Surrogate-model predictions

compound	case	theory	result
4H-SiC	B on Si's site next to Na on C's site	estimated HSE06	neutral binding energy 3.38 eV
monoclinic HfO2	Se occupying one O site as a nearest neighbour of Ti occupying one Hf site	ML-predicted HSE06	binding energy (positive if they attract) (Fermi level at mid-gap) 0.75 eV